Estimated by a model fitted to DFT

[surrogate hybrid DFT (HSE06)] AlN (aluminium nitride), As-on-N substitution paired with a Be-on-Al substitution (As_N–Be_Al) (remark: shallow levels aren't counted): E_CBM - E(2+/3+) = 4.96 eV